Machine-learning estimates for possibly hypothetical materials:

Calculations on the point defect Sb_Sn in ordered inverse spinel dizinc stannate (No. 91) with ML-r²SCAN with HSE06 band edges (remark: further charges may be stable) yield a (-/0) thermodynamic transition level above the valence band edge of 3.57 eV.
Calculations on the point defect Si_Al in tetragonal AgAl₃As₂Se₂ (No. 115) with ML-DFT-HSE06 (remark: further charges may be stable) yield a (-/0) thermodynamic transition level above the valence band edge of 1.91 eV.
With ML-DFT-HSE06, we obtain for the point defect Mg_Ga in monoclinic Sr₂GaSiP (No. 11) (remark: further charges may be stable) a (-/0) thermodynamic transition level above the valence band edge of 0.01 eV.
Calculations on the point defect Mg_Ga in monoclinic TlGaTeS (No. 9) with ML-DD-RSH-CAM (remark: further charges may be stable) yield a (-/0) thermodynamic transition level above the valence band edge of 0.11 eV.